Values estimated by a neural network (not calculations).

an ML model of a dielectric-dependent hybrid + SOC run on CaSnO3/KTa0.75Sb0.25O3 on K0.5Na0.5NbO3(001) (remark: this method failed a lab check) finished: conduction-band edge of KTa0.75Sb0.25O3 above that of CaSnO3 = -0.47 eV